Machine-learning estimates for known or invented materials (not simulated directly).

ML-r2SCAN+U and HSE06 run on SrMnF6 (R-3, #148) finished: total IR intensity = 2301 km/mol
ML-r2SCAN+rVV10 and r2SCAN run on KLi2(ONa)3 (P2_1/m, #11) finished: total IR intensity = 2980 km/mol
ML-r2SCAN+U and HSE06 run on W3Mo2O15 (P2_1/m, #11) finished: total IR intensity = 38011 km/mol
ML-r²SCAN run on Sc3Al2F15 (P63/m) finished: total IR intensity = 8702 km/mol
ML-r²SCAN run on Al15BN16 (P3m1, #156) finished: total IR intensity = 27857 km/mol
ML-r²SCAN run on Na2Ti3Be6Al18O40 (P-1, #2) finished: total IR intensity = 43071 km/mol
ML-r2SCAN+rVV10 and r2SCAN run on Rb3SeI (P-4, #81) finished: total IR intensity = 306 km/mol
ML-r2SCAN+rVV10 and r2SCAN run on LaAgTeS (R-3m) finished: total IR intensity = 1427 km/mol